Note: every value here is a machine-learned estimate of the named method's result; none was calculated or measured. Some random noise has been added.

For the neutral binding energy (referenced to the two isolated neutral defects, positive if pairing is favoured) of an extra Au atom between lattice sites and substitutional Ba on the Sn site side by side in rutile SnO2, ML-predicted HSE06 yields about 2.7 eV.
Entry for anatase TiO2 with the H_i defect sitting right next to the Li interstitial: ML-predicted HSE06 binding energy (neutral pair relative to its separate neutral parts, positive if bound) = about 0.7 eV.
At the ML-predicted HSE06 level, the neutral binding energy (referenced to the two isolated neutral defects, positive if pairing is favoured) for anatase TiO2 containing the Sn-on-Ti substitution and the Te_O substitutional defect as nearest neighbours is about 0.38 eV.
Note that the ML-predicted HSE06 pair stabilization energy (energy saved by combining two neutral defects into a neutral complex) for the As-on-S substitution adjacent to Br substituting for S in monolayer MoS2 is 2.2 eV.
The pair stabilization energy (energy saved by combining two neutral defects into a neutral complex) that ML-predicted HSE06 assigns to a single F interstitial and Sc substituting for Zn on neighbouring sites in crystalline InGaZnO4, with Ga and Zn ordered in rows is 3.3 eV.
Turning to the 1NN complex of the Mo interstitial with interstitial Cl in GeO2 (P42/mnm), the ML-predicted HSE06 binding energy (separated minus paired, all defects neutral) amounts to 3.5 eV.
